Approximate values from a learned model for possibly hypothetical materials (not calculations).

crystal	functional	remark	electron barrier from the first layer into the second [eV]
β-Al1.25Ga0.75O3/β-Al1.5In0.5O3 on β-Ga2O3(001)	an ML model of a dielectric-dependent hybrid + SOC	this method failed a lab check	-0.28
junction between GaSb0.6875As0.3125 and In0.3125Al0.6875As0.3125Sb0.6875 on a (001) InP substrate	ML-HSE06 + SOC	this method failed a lab check	0.34